A fitted model's guesses for materials that may not exist (not first-principles results)

Formula, Symmetry, System, Method, Remark, Conduction band minimum below the vacuum level [eV]
zinc oxide (ZnO), Pnma, "(001) surface plane, from the bulk band edges", ML-HSE06, -, 4.41
SnAgAl2Na3S7 (11-1), P1, from the bulk band edges, ML-HSE06, -, 3.06
PtCu2Tl2Ba3O10 (001), C2/m, from the bulk band edges, ML-r2SCAN, -, 3.83
Nb3TaS6 (0001), P6322, from the bulk band edges, ML-r²SCAN+rVV10, -, 3.55
Mo2ScTlO8 (0001), P-3m1, from the bulk band edges, ML-HSE06, -, 3.21
TiSnO4 (001), I-4m2, from the bulk band edges, ML-r2SCAN, -, 4.77
In2AgAsTe2 (114), I-4m2, from the bulk band edges, ML-r²SCAN+rVV10, -, 4.91
Co(TiO)2(NbO4)2, Imm2, "(011) surface, from the bulk band edges", ML-HSE06, -, 4.59
Zn9V4Mg3Se16 (121), P2/c, from the bulk band edges, ML-r²SCAN+U, -, 3.62
OsNd2LiO6 (110), P21/c, from the bulk band edges, ML-r2SCAN, 4f levels left out, 2.92
FeNd4O7 (3-10), P-1, from the bulk band edges, ML-r2SCAN, 4f levels left out, 1.95
SnPbBa2Se4 (102), P2/m, from the bulk band edges, ML-HSE06, -, 2.57
Ta2MgN4 (100), Fd-3m, from the bulk band edges, ML-r2SCAN, -, 4.37
BaBi2S4, Cmcm, "(001) surface, from the bulk band edges", ML-HSE06, -, 3.91
VNbO5 (011), P21/c, from the bulk band edges, ML-HSE06, -, 6.62
CrVO4, C2, "(100) surface, from the bulk band edges", ML-r²SCAN+U, -, 5.85
Hf2SrO5 (100), C2, from the bulk band edges, ML-r2SCAN, -, 1.86
Cs3B6H12Se4Cl (11-20), P63mc, from the bulk band edges, ML-r2SCAN, -, 0.92
PbMnO4 (100), P-1, from the bulk band edges, ML-r2SCAN, -, 6.17
zinc titanium nitride (ZnTiN2), R-3m, "(0001) surface plane, from the bulk band edges", ML-HSE06, -, 3.19
Mg2(AlO3)F, Pnma, "(110) surface, from the bulk band edges", ML-r2SCAN, -, 0.80
Hg2SrS3 (011), Cmc21, from the bulk band edges, ML-r²SCAN+rVV10, -, 4.29
Zn2MgBaO2Se2 (0001), P3m1, from the bulk band edges, ML-HSE06, -, 2.59
ZrCdN2 (101), I-42d, from the bulk band edges, ML-HSE06, -, 2.54
InCuSeS (011), I212121, from the bulk band edges, ML-HSE06, -, 4.72
PtLu2BaO5 (211), P4/mbm, from the bulk band edges, ML-r2SCAN, -, 1.45
TiAu2Te3 (100), C2/m, from the bulk band edges, ML-HSE06, -, 4.27
BaYCuSe3, Cmcm, "(130) surface, from the bulk band edges", ML-HSE06, -, 2.57
Ba4Ra5Sr9O18, Pc, "(100) surface, from the bulk band edges", ML-HSE06, -, 0.10
K3NSeO3 (0001), R3c, from the bulk band edges, ML-r2SCAN, -, 0.37
C22H24N2O6S, P1, "(10-2) surface, from the bulk band edges", ML-r2SCAN, -, 3.09
La3AgSnS7, P63, "(11-20) surface, from the bulk band edges", ML-HSE06, -, 2.37